Surrogate-model predictions

According to ML-predicted HSE, a Mg–Mg defect pair (Mg_{Al}–Mg_{Al}) in sapphire (aluminum(III) oxide) has a binding energy (positive if they attract) (between neutral defects) of 0.46 eV.
At the surrogate HSE level, interstitial Be next to interstitial O in monoclinic HfO2 (P21/c) shows a binding energy (positive if they attract) (Be_i(0) + O_i(-2) → Be_i–O_i(-2)) of 0.43 eV.
At the ML-HSE level, As on Al's site next to interstitial Ni in wurtzite AlN (P63mc) shows a binding energy (positive if they attract) (As_Al(+2) + Ni_i(+1) → As_Al–Ni_i(+3)) of -1.25 eV.
According to ML-predicted HSE, a S–Co defect pair (S_{O}–Coᵢ) in magnesium monoxide has a binding energy (positive if they attract) (Fermi level at the conduction band's bottom) of 0.52 eV.
At the ML-HSE level, N on Si's site next to P on C's site in 4H-SiC (P63mc) shows a binding energy (positive if they attract) (N_Si(0) + P_C(+1) → N_Si–P_C(+1)) of 1.3 eV.
At the ML-estimated HSE level, a Ge–Sb defect pair (Ge_{C}–Sb_{C}) in carbon (Fd-3m) shows a binding energy (positive if they attract) (Fermi level at mid-gap) of -2.87 eV.
At the ML-predicted HSE level, an In–Li defect pair (In_{Hf}–Liᵢ) in hafnium zirconate (Pc) (ordered alloy phase) shows a binding energy (positive if they attract) (In_Hf(-1) + Li_i(-1) → In_Hf–Li_i(-2)) of 0.25 eV.
At the ML-predicted HSE level, a Ca–S defect pair (Ca_{Zr}–S_{O}) in monoclinic zirconium(IV) oxide shows a binding energy (positive if they attract) (between neutral defects) of 2.84 eV.
According to ML-predicted HSE, a Sc–Mn defect pair (Sc_{Ce}–Mnᵢ) in ceria (ceric oxide) (Fm-3m) has a binding energy (positive if they attract) (Sc_Ce(0) + Mn_i(+5) → Sc_Ce–Mn_i(+5)) of 1.49 eV.